# Surrogate-model predictions for materials that may not exist

With ML-hybrid DFT (HSE06), we obtain for hexagonal Cu4Co3AlO8 (space group P63/mmc, No. 194) an estimated band gap of 2.8 eV.
With ML-r2SCAN+rVV10 with HSE06 band edges, we obtain for a Ba3As2O8(01-12) [R-3m]/Ga2O3(100) [C2/m] junction a barrier height for holes going from Ba3As2O8 to Ga2O3 of -0.1 eV.
With ML-r2SCAN+rVV10, we obtain for a RuO2(100) [P42/mnm]/Ba2TiO4(10-1) [P21/c] junction (remark: this method failed a lab check) a work of separation per unit area of 1.3 J m⁻².
With ML-DFT (r2SCAN), we obtain for orthorhombic Fe5Ga3Sn2(021) (space group Cmcm, No. 63) a surface formation energy of 1.2 J m⁻².
Calculations on Zr-terminated orthorhombic perovskite-type CaZrO3(010) with a Rh(111) overlayer with ML-r2SCAN+rVV10 with HSE06 band edges yield an n-type barrier height of 2.7 eV.
With ML-r2SCAN+rVV10 with HSE06 band edges, we obtain for H_i in monoclinic Ag2CdGeSeS3 (space group Pc, No. 7) (at the chemical potential limit most favorable to the defect) (remark: further charges may be stable) a formation energy ΔEf with the Fermi level at the center of the bandgap of 1.2 eV.
Calculations on Nb6RhPd (space group Pm-3) with ML-DFT (r2SCAN) yield a ΔEf of -0.2 eV/atom.
Calculations on monoclinic Si6B7P7H36 (space group P2, No. 3) with ML-r2SCAN and HSE06 yield an electronic dielectric constant of 2.6.
With ML-r2SCAN+rVV10, we obtain for rock salt-type NaF(110) with a Ba(110) overlayer (remark: this method failed a lab check) an interface separation energy of 0.6 J m⁻².
With ML-DFT (r2SCAN), we obtain for an amorphous SiO2–HfO2 dielectric stack incorporating an interlayer of protactinium oxide (remark: a learned potential made the glass; this method failed a lab check; the HfO2 is largely crystalline) a ΔVT of -0.21 V.
With an ML model of a learned potential, we obtain for amorphous Si80Sr20 oxide a mass density (ρ) of 2.7 g cm⁻³.
Calculations on amorphous Ge24Si20Te37S19 with ML-r2SCAN+D3 (remark: a learned potential made the glass) yield an energy of formation per atom of -0.1 eV/atom.
With ML-DFT (r2SCAN), we obtain for orthorhombic SrMg2Si3N6 (space group Pnma, No. 62) a G-modulus of 98 GPa.
Calculations on amorphous 34Al2O3·58.2ZrO2·7.8B2O3 with ML-r2SCAN with HSE06's shift (remark: a learned potential made the glass; this method failed a lab check) yield an estimated Tauc gap of 5.4 eV.
Calculations on Ta3Fe on amorphous Al2O3 with ML-DFT (r2SCAN) (remark: a learned potential made the glass; this method failed a lab check) yield a Φm,eff of 3.9 eV.
With ML-HSE06 + SOC, we obtain for AlAs0.6875Sb0.3125/Hg0.4375Cd0.5625S0.5625Se0.4375 on GaAs(001) (remark: this method failed a lab check) a barrier height for electrons going from AlAs0.6875Sb0.3125 to Hg0.4375Cd0.5625S0.5625Se0.4375 of -1.1 eV.
With ML-HSE06 + SOC, we obtain for the Ge0.5625Si0.4375/Ge0.59375Si0.40625 interface on a (001) Si0.96875Sn0.03125 substrate (remark: this method failed a lab check) a barrier height for electrons going from Si0.4375Ge0.5625 to Si0.40625Ge0.59375 of 0.0 eV.
With ML-DFT (r2SCAN), we obtain for the (130) surface of SrZr4N6 (space group Cmcm) an E_vac − E_VBM of 3.6 eV.
Calculations on amorphous As66Mg34 oxynitride with 33% N with an ML model of a learned potential yield a mass density (ρ) of 3.8 g cm⁻³.
Calculations on Ca2InGaS5 (space group Cmc21) with ML-DFT (r2SCAN) (remark: without LO-TO splitting) yield a top zone-centre optical mode of 403 cm⁻¹.
With ML-r2SCAN+rVV10, we obtain for a two-layer TaS2Br2 slab (remark: this method failed a lab check) a separation energy per unit area of 0.22 J m⁻².
With ML-r2SCAN+rVV10, we obtain for orthorhombic Ba2CaPd3O6 (space group Fmmm, No. 69) an electron effective mass m* of 3 m₀.
Calculations on orthorhombic Sr2Pa2O7(010) (space group Cmc21, No. 36) with ML-DFT (r2SCAN) yield a surface formation energy of 0.8 J m⁻².
With an ML model of a dielectric-dependent hybrid + SOC, we obtain for the Ca0.5Ba0.5TiO3/KNbO3 interface on a (001) PbSnO3 substrate (remark: this method failed a lab check) a barrier height for electrons going from Ba0.5Ca0.5TiO3 to KNbO3 of -0.5 eV.
Calculations on orthorhombic Sn2Ni3BI (space group Fdd2, No. 43) with ML-DFT (r2SCAN) yield a ΔEf of -0.1 eV/atom.
With ML-DFT (r2SCAN), we obtain for amorphous Al0.57Si0.43O0.93N0.523 (remark: a learned potential made the glass) an energy of formation per atom of -2.3 eV/atom.
Calculations on BaMoSO5F2 (space group P21/c) with ML-DFT (r2SCAN) yield a mh* of 7 m₀.
Calculations on TaPd2 on Ge(111) with ML-r2SCAN with HSE06 band edges (remark: this method failed a lab check) yield an n-type barrier height of 0.6 eV.
With ML-r2SCAN+U, we obtain for orthorhombic Mn5GeO12 (space group Cmmm, No. 65) a mh* of 2.1 m₀.
With ML-r2SCAN+rVV10 with HSE06 band edges, we obtain for Se_Cl in orthorhombic beryllium dichloride (BeCl2) (space group Ibam, No. 72) (remark: further charges may be stable) an ε(+1/0) − Ev of 1.6 eV.
With ML-DFT (r2SCAN), we obtain for ZrAg on Cd2SeTe(110) a specific interface energy γi of -0.3 J m⁻².
With ML-DFT (PBEsol), we obtain for La2Ni4GaSn3 (space group P-4m2) a G-modulus of 33 GPa.